Rough figures, taken from calculations and perturbed at random

Within approximate r2SCAN meta-GGA, Nᵢ migration in monoclinic ZrO₂ (P2₁/c, no. 14) (+3 charge state) is found to have a migration barrier (within the (1 0 0) plane) of 1.73 eV.